1. tetragonal TlFe2Mo2RuO12 [I4_1/a, #88]: ML-r2SCAN magnetic moment 0.00 μ_B/atom
2. NPd3Au2 [Cmmm]: ML-r2SCAN magnetic moment 0.00 μ_B/atom